# Estimates from a network trained on simulations for real and hypothetical materials (not simulated directly)

ML-r²SCAN run on SrSb2MgAu4 (R-3m, no. 166) finished: reflectivity for light of wavelength 450 nm = 57 %